Surrogate-model predictions

ML-r2SCAN+rVV10 gives tetragonal Ir3Si(001)/hexagonal YCu5(10-10) a work per unit area to separate the interface into two free surfaces of 4.38 J m-2.

ML-r2SCAN+rVV10 predicts that La(001) on W-ended W2B(001) (CuAl2 structure) (remark: this method has passed no lab check, and failed one on pairs that react) has a reversible work per unit area to separate the interface into two free surfaces of 2.99 J m-2.

ML-r2SCAN+rVV10 gives InTaO4(010) with a Na(110) overlayer (remark: this method failed a lab check: a work of adhesion's change between two substrates) a reversible work per unit area to separate the interface into two free surfaces of 1.58 J m-2.

ML-r2SCAN+rVV10 gives tetragonal CdAs2(110)/tetragonal CuBSe2(110) a work per unit area to separate the interface into two free surfaces of 0.52 J m-2.

ML-r2SCAN+rVV10 predicts that BaO-terminated BaTiO3(001) with a Cd(0001) overlayer (remark: this method failed a lab check: a work of adhesion's change between two substrates) has a reversible work per unit area to separate the interface into two free surfaces of 0.49 J m-2.

ML-r2SCAN+rVV10 gives rhombohedral ZnGeO3(0001)/rhombohedral RbHoSe2(0001) a work per unit area to separate the interface into two free surfaces of 0.43 J m-2.

ML-r2SCAN+rVV10 gives cubic Co2MnSi(110)/face-centered cubic Rh(110) a work per unit area to separate the interface into two free surfaces of 4.71 J m-2.

ML-r2SCAN+rVV10 predicts that face-centered cubic Au(100)/orthorhombic CaAg(001) has a work per unit area to separate the interface into two free surfaces of 2.59 J m-2.

ML-r2SCAN+rVV10 predicts that tetragonal BaMoO4(112)/orthorhombic antiperovskite Ba3GeO(010) has a work per unit area to separate the interface into two free surfaces of 0.93 J m-2.

ML-r2SCAN+rVV10 gives Pbcn BiVO4(010) on Fm-3m RbI(100) a work per unit area to separate the interface into two free surfaces of 0.47 J m-2.

ML-r2SCAN+rVV10 predicts that hexagonal YSi2(10-10)/tetragonal BaNb4O6(100) has a work per unit area to separate the interface into two free surfaces of 3.15 J m-2.

ML-r2SCAN+rVV10 predicts that P63/mmc Ti2InN(0001) on Pm-3m LaMg(100) has a work per unit area to separate the interface into two free surfaces of 2.42 J m-2.

ML-r2SCAN+rVV10 gives I4/mmm TaNi2(001) on C2/m TaSb2(20-1) a work per unit area to separate the interface into two free surfaces of 2.9 J m-2.

ML-r2SCAN+rVV10 predicts that monoclinic As2Se3(010)/ReO3-type UO3(110) has a work per unit area to separate the interface into two free surfaces of 0.37 J m-2.

ML-r2SCAN+rVV10 predicts that α-cristobalite-type SiO2(001) with a Pd(001) overlayer (remark: this method failed a lab check: a work of adhesion's change between two substrates) has a reversible work per unit area to separate the interface into two free surfaces of 1.7 J m-2.

ML-r2SCAN+rVV10 predicts that orthorhombic IrSi(011)/orthorhombic GeS(001) (remark: this method failed a lab check: work of separation) has a work per unit area to separate the interface into two free surfaces of 1.34 J m-2.